These calculated values have been blurred a little, so none is exact

Formula	Space group	System	Method	Remark	Result
gallium nitride	-	P_N-Nᵢ	approximate HSE06 hybrid DFT	-	Eb (> 0 is attractive) for (P_N-Nᵢ)• from P_N× + Nᵢ• -0.05 eV
alpha-Al2O3	R-3c	Ca on Al's site next to a vacancy of Al	approximate HSE06 hybrid DFT	Ca_Al–v_Al(+1) can rearrange into a lower defect; a lower state of Ca_Al–v_Al(+1) may be missing; Ca_Al–v_Al can rearrange into a lower defect; the host may rearrange around v_Al(+1); v_Al can rearrange into a lower defect	Eb (> 0 is attractive) for (Ca_Al-V_Al)• from Ca_Al× + V_Al• 1.85 eV
rhombohedral perovskite lanthanum aluminate	-	F_O-Si_Al	approximate HSE06 hybrid DFT	-	Eb (> 0 is attractive) for neutral pair from neutral constituents -0.25 eV
wurtzite beryllium oxide	P6₃mc, no. 186	Cl interstitial migration, q=-1	approximate r2SCAN meta-GGA	-	3D migration barrier 2.14 eV